Surrogate-model predictions

According to estimated hybrid DFT (HSE06), Cd on Hf's site next to interstitial O in monoclinic HfO2 (P21/c) has an E_bind ((Cd(Hf)-O(i)) (q = -2) from Cd(Hf) (q = -2) + O(i) (q = 0), positive means attraction) of 0.38 eV.
According to estimated DFT (r2SCAN), migration of the C(Zn)–V(Zn) pair in zinc monoxide (charge state -2) has a migration barrier of 2.52 eV.
According to ML-hybrid DFT (HSE06), an iron interstitial paired with germanium-site phosphorus in zincblende SiGe (alloy in an ordered configuration) has an E_bind (E_F at the VBM, positive means attraction) of -0.3 eV.
At the ML-hybrid DFT (HSE06) level, oxygen-site phosphorus paired with oxygen-site nitrogen in sapphire (aluminum(III) oxide) shows an E_bind ((N(O)-P(O)) (q = -1) from N(O) (q = -1) + P(O) (q = 0), positive means attraction) of 0.34 eV.
According to ML-predicted hybrid DFT (HSE06), silicon-site magnesium paired with silicon-site indium in beta-trisilicon tetranitride has an E_bind (E_F at the CBM, positive means attraction) of -1.33 eV.
At the ML-predicted hybrid DFT (HSE06) level, B on C's site next to Ge on Si's site in 3C-SiC (F-43m) shows an E_bind (neutral pair from neutral constituents, positive means attraction) of 0.2 eV.
According to ML-hybrid DFT (HSE06), interstitial tungsten (W(i)) diffusion in orthorhombic disilicon dinitride oxide (charge state 0) has a migration barrier of 1.01 eV.
At the estimated hybrid DFT (HSE06) level, indium-site zirconium paired with indium-site sodium in bixbyite diindium trioxide shows an E_bind ((Na(In)-Zr(In)) (q = +1) from Na(In) (q = 0) + Zr(In) (q = +1), positive means attraction) of 0.32 eV.
At the ML-hybrid DFT (HSE06) level, nitrogen-site oxygen paired with nitrogen-site chlorine in gallium mononitride shows an E_bind ((Cl(N)-O(N)) (q = +3) from Cl(N) (q = +2) + O(N) (q = +1), positive means attraction) of -0.82 eV.
At the ML-estimated hybrid DFT (HSE06) level, aluminum-site titanium paired with nitrogen-site chlorine in aluminium nitride shows an E_bind ((Cl(N)-Ti(Al)) (q = +1) from Cl(N) (q = +1) + Ti(Al) (q = 0), positive means attraction) of 1.76 eV.
At the ML-predicted hybrid DFT (HSE06) level, a hydrogen interstitial paired with boron-site zinc in h-boron nitride (remark: shallow levels aren't counted) shows a trap level E_t − E_v (+1/0) of 0.28 eV.
At the ML-predicted hybrid DFT (HSE06) level, germanium-site titanium paired with germanium-site molybdenum in alpha-quartz germanium(IV) oxide (P3121) (remark: shallow levels aren't counted) shows a trap level E_t − E_v (+2/+1) of 2.61 eV.
According to ML-DFT (r2SCAN), interstitial zirconium (Zr(i)) diffusion in diamond-cubic carbon (charge state +1) has a migration barrier of 2.55 eV.
According to estimated DFT (r2SCAN), interstitial ruthenium (Ru(i)) diffusion in zircon-type hafnium(IV) silicate (charge state +3) has a migration barrier of 1.37 eV.
At the ML-predicted hybrid DFT (HSE06) level, Bi on Ge's site next to interstitial Mn in diamond-cubic Ge (Fd-3m) (remark: shallow levels aren't counted) shows a trap level E_t − E_v (+1/0) of 0.64 eV.
At the ML-predicted hybrid DFT (HSE06) level, a copper interstitial paired with the oxygen vacancy in α-quartz silicon(IV) oxide (remark: shallow levels aren't counted) shows a trap level E_t − E_v (+3/+1) of 1.3 eV.
At the estimated hybrid DFT (HSE06) level, a nitrogen interstitial paired with aluminum-site carbon in aluminium arsenide shows an E_bind ((C(Al)-N(i)) (q = -2) from C(Al) (q = -1) + N(i) (q = -1), positive means attraction) of 0.9 eV.
According to ML-DFT (r2SCAN), Ta migration by the interstitial mechanism in ZrO2 (P21/c) (monoclinic, charge +4) has a migration barrier of 2.3 eV.
According to estimated hybrid DFT (HSE06), oxygen-site nitrogen paired with magnesium-site lithium in magnesium monoxide (remark: shallow levels aren't counted) has a trap level E_t − E_v (+2/0) of 1.08 eV.
According to ML-hybrid DFT (HSE06), gallium-site sodium paired with gallium-site beryllium in gallium monoarsenide (remark: shallow levels aren't counted) has a trap level E_t − E_v (−1/−2) of 0.4 eV.
According to surrogate hybrid DFT (HSE06), substitutional fluorine paired with substitutional bismuth in elemental silicon has an E_bind ((Bi(Si)-F(Si)) (q = +1) from Bi(Si) (q = +1) + F(Si) (q = 0), positive means attraction) of 1.41 eV.
According to ML-predicted hybrid DFT (HSE06), a chromium interstitial paired with indium-site calcium in indium monophosphide (remark: shallow levels aren't counted) has a trap level E_t − E_v (+1/0) of 0.8 eV.
At the estimated hybrid DFT (HSE06) level, a hydrogen interstitial paired with indium-site beryllium in monoclinic indium gallium zinc oxide (P2/m) (alloy in an ordered configuration) (remark: shallow levels aren't counted) shows a trap level E_t − E_v (+2/+1) of 0.04 eV.
At the ML-estimated hybrid DFT (HSE06) level, yttrium-site zirconium paired with an yttrium antisite on the oxygen site in cubic yttrium sesquioxide (remark: shallow levels aren't counted) shows a trap level E_t − E_v (+4/+2) of 2.94 eV.